Output of a DFT surrogate for possibly hypothetical materials:

a magnesium metavanadate (001) [C2/m]/indium monoselenide (0001) [P6₃/mmc] stack was studied in ML-r²SCAN+rVV10, where its interface dipole equals 0.09 eV. Sb₂SiTeY₄ in P2/m was studied in ML-r2SCAN, where its interband ε2 (5 eV) equals 9.2. Within ML-r2SCAN, LaNi8Zn2 in C2/m is found to have a width of hyperbolic range of 0.000 eV. Within ML-r2SCAN, Y2Rh3Pt in R-3m (remark: probably metallic, and in good metals electrons carry most of the heat) is found to have a minimum lattice thermal conductivity of 0.831 W/(m K). FeNb₂ in P4/nmm was studied in ML-r2SCAN, where its permittivity at 633 nm (ε2) equals 29.2. Within ML-r²SCAN+rVV10, CrTe₆Tl₂ in Pca2₁ is found to have a magnetisation of 0.003 T. Within ML-r2SCAN, Bi₂IrNiO₆ in P2₁/c is found to have a Debye temperature of 338 K. RbLi2Al3Zn6Te12 in P1 was studied in ML-r²SCAN+rVV10 and r²SCAN, where its largest harvesting figure equals 0.03 GPa. Within ML-r2SCAN, AuCaPt₂ in Cmcm is found to have an interband ε2 (2 eV) of 19.2. a titanium digermanide (010) [Fddd]/CuAu(001) [P4/mmm] stack was studied in ML-r²SCAN+rVV10, where its shortest distance across equals 2.39 Å. Within ML-r²SCAN+rVV10 with HSE06 band edges, F-43m SiC(110) on P-421m BaSe3(100) is found to have a conduction offset (film less substrate) of -0.46 eV. Within ML-r2SCAN, CsCu₁₂InP₄ in I4mm is found to have a colour CIELAB (L*) of 72.6.